Estimated by a model fitted to DFT

formula; method; ideal work of separation [J/m^2]
SrSi6N8(010) [Imm2] on a Rb2S(111) [Fm-3m] substrate; ML-predicted r2SCAN+rVV10; 0.38
CsPbCl3(110) [Pm-3m] on a CaTiO3(010) [Pnma] substrate; ML-predicted r2SCAN+rVV10; 0.48